Rough figures, taken from calculations and perturbed at random

Crystal & Space group & Case & Functional & Remark & Result \\
\hline
GaAs & - & arsenic-tellurium pair (As_Ga–Te_As) & approximate HSE & - & binding energy Eb (positive means attraction) for Fermi energy at the conduction band edge 0.55 eV \\
rhombohedral LaAlO3 & R-3c & Ca on La's site next to N on O's site & approximate HSE & the host may rearrange around Ca_La–N_O(+1); the host may rearrange around N_O(+2) & binding energy Eb (positive means attraction) for Ca_La[−] + N_O[2+] -> (Ca_La–N_O)[+] 0.8 eV \\